compound, space group, functional, Poisson ratio
AsNb₂Se₆, "P1̄, No. 2", ML-r2SCAN+rVV10, 0.252